CuSiAsS (R3m), at 300 K by ML-r2SCAN → lattice thermal diffusivity α_L 8 mm²/s